Surrogate-model predictions for known or invented materials (not simulated directly).

[ML-r2SCAN with HSE06's shift] amorphous Si76Ti24 oxynitride with 66% N (remark: a learned potential made the glass; this method failed a lab check): estimated Eg (Tauc) = 3.37 eV
[ML-r2SCAN+U] LiCaP3O9 [P-1, no. 2] (remark: without LO-TO splitting): top zone-centre optical mode = 1308 cm⁻¹